Machine-learning estimates, not calculations

estimated HSE06 predicts that a complex of K substituting for Sn and Zn substituting for Sn in litharge-type SnO (remark: shallow levels aren't counted) has a transition level above valence band (0/-1) of 0.15 eV.
estimated r²SCAN gives diffusion of Si-site vanadium via Si vacancies in diamond-cubic Si [Fd-3m] (net charge 0) a migration barrier of 1.74 eV.
ML-estimated HSE06 gives Sn at a site normally held by Ga next to a single Li interstitial in β-Ga2O3 a binding energy, neutral complex from neutral partners of -0.27 eV.
ML-estimated HSE06 gives a complex of a vacant Cd site and the Ta-on-Cd substitution at nearest-neighbour separation in zinc-blende CdTe [F-43m] (remark: shallow levels aren't counted) a transition level above valence band (+1/-1) of 0.33 eV.
surrogate HSE06 gives the first-neighbour pair formed by C at an interstitial site and the Cu-on-Ti substitution in anatase TiO2 a binding energy (positive if they attract) (Cu_Ti(-1) + C_i(+4) → Cu_Ti–C_i(+3)) of 1.45 eV.
surrogate HSE06 gives a complex of the Y_Ga substitutional defect and one Ni atom in an interstitial position at nearest-neighbour separation in ZB GaAs an energy lowering upon pairing, Y_Ga(0) + Ni_i(+1) → Y_Ga–Ni_i(+1) of 0.15 eV.
surrogate HSE06 gives yttrium on the silicon site paired with a Be_i interstitial in α-quartz SiO2 a binding energy evaluated at the conduction band's bottom of 0.64 eV.
estimated HSE06 predicts that the F_O-Co_i complex in HfO2 [Pca21] (remark: shallow levels aren't counted) has a transition level below conduction band (+1/0) of 1.34 eV.